A machine-learned model estimated all of the following values to approximate the stated functional; they are not calculations or measurements. Some random noise has been added.

Within the ML-predicted r²SCAN approximation, the segregation energy (final minus initial energy as the dopant leaves the semiconductor interior for the best interface site) for a single Cl interstitial at the junction of Ca and Si(110) (remark: an idealized interface) takes the value -6.3 eV.
In the ML-predicted r²SCAN description of the S_i defect in the interfacial region of Er/Si(001) (remark: an idealized interface), the dopant segregation energy (best interface site relative to the semiconductor interior, negative if the interface is preferred) is about -6.9 eV.
In the case of Zn at an interstitial site held at a vacant site bordered by three Se in substitutional positions in α-Ge (remark: all defects neutral), the incremental interstitial binding energy from ML-predicted HSE is 2.1 eV.
In the ML-predicted r²SCAN description of Be on a host lattice site at the boundary between Si(001) and a film of Ga₂O₃ (remark: an idealized interface; a learned potential made the glass), the segregation energy (final minus initial energy as the dopant leaves the semiconductor interior for the best interface site) is -1.07 eV.
Method: ML-predicted HSE; property: binding energy (positive if they attract) (between neutral defects); structure: the Au–Fe complex (Au_i–Fe_Ge) in zincblende Si0.5Ge0.5 (an ordered alloy); value: about 1.1 eV.
Applied to Pt₃Sn(111) in contact with O-terminated PdCoO₂(0001) (delafossite structure) across an interface containing Al at a dose of 9.0e14 cm^-2 (remark: not checked against measurements), ML-predicted r²SCAN gives the interfacial work of separation (both surfaces relaxed, impurity retained by the one that binds it more strongly) as 3.69 J/m².
Going by ML-predicted HSE, the binding energy (positive if they attract) (between neutral defects) for a vacancy of O next to Sb on O's site in wurtzite ZnO (P63mc) should be 1.6 eV.
If you need the total binding energy for a cluster of one Se and three Ge substituted next to a vacancy in silicon (Si) (remark: all defects neutral), ML-predicted HSE gives 4.0 eV.
For reference, the ML-predicted r²SCAN relaxed separation work for the Pt(001)/SiO₂(111) (α-cristobalite structure) boundary decorated with an amount of F equivalent to 0.14 ML (remark: not checked against measurements) is about 0.5 J/m².
[ML-predicted r2SCAN+rVV10] The relaxed interfacial work of separation for the Au(111)-on-BaSO₄(100) (baryte structure) interface carrying 7.8 atoms of S per square nanometre (remark: this method failed a lab check: a work of adhesion's change between two substrates) is about 0.33 J/m².
For the copper-aluminum pair (Cu$_{\mathrm{Ga}}$–Al$_{\mathrm{Ga}}$) in zincblende GaAs (No. 216), we find the ML-predicted HSE association energy for neutral defects (> 0 is attractive) to be about 0.06 eV.
Estimated association energy (neutral pair from neutral constituents, positive if bound) for Ga_Ge-Te_Ge in α-Ge (ML-predicted HSE): 2.0 eV.
For the pairing energy (neutral defects, positive = bound) for Sb_Si–Zn_Si in silicon (Si), the ML-predicted HSE value is about 2.1 eV.
Modelling one S atom in place of a host Si atom located at the Si(111)/CoSi (FeSi type) boundary (remark: an idealized interface) with ML-predicted r²SCAN, one finds that the interface segregation energy is about -1.9 eV.
